Surrogate-model predictions

crystal; system; theory; remark; trap depth E_c − E_t (+2/+1) [eV]
4H-SiC; complex formed by a vanadium atom occupying a Si lattice site and a Ti atom occupying a C lattice site; ML-predicted HSE06 hybrid DFT; shallow levels aren't counted; 2.67